{"compound": "Ir₃Mg₄Pd₂₀Si", "space_group": "No. 123", "system": "(0 0 1) surface plane", "method": "ML-r2SCAN", "vacuum work function [eV]": 4.8}
{"compound": "Zn3C", "space_group": "P-4m2", "system": "(001) surface", "method": "ML-r2SCAN", "vacuum work function [eV]": 4.2}
{"compound": "LaP₄Ru₄", "space_group": "No. 123", "system": "(1 0 3) surface plane", "method": "ML-LDA", "vacuum work function [eV]": 4.5}
{"compound": "Al₂Mg₂Tm₃", "space_group": "No. 65", "system": "(1 3 1) surface plane", "method": "ML-r2SCAN", "vacuum work function [eV]": 3.7}